ML estimates for materials that may not exist:

Q: What does ML-r2SCAN give for CaPd2GaGe (P4/nmm)?
A: The sunlight absorbed by an opaque piece is 27.9 %.

Q: What does ML-r2SCAN give for Ca3In4C4 (#71)?
A: The sunlight absorbed by an opaque piece is 53.3 %.

Task: estimate the ML-r2SCAN result for ScRh3Ge2 (#191).
Answer: sunlight absorbed by an opaque piece 39.5 %

Task: estimate the ML-r2SCAN result for BaYAl2 (P4/mmm).
Answer: sunlight absorbed by an opaque piece 43.2 %

Q: What does ML-r2SCAN give for VMoCoAgZnSi (#2)?
A: The sunlight absorbed by an opaque piece is 42.7 %.

Q: What does ML-r2SCAN give for IrSi4As2 (#8)?
A: The sunlight absorbed by an opaque piece is 60.1 %.

Task: estimate the ML-r2SCAN result for La4Hf6Fe3Ir3Au6 (P4/mmm).
Answer: sunlight absorbed by an opaque piece 43.3 %

Task: estimate the ML-r2SCAN result for Eu6RuZn5 (#65).
Answer: sunlight absorbed by an opaque piece 40.8 %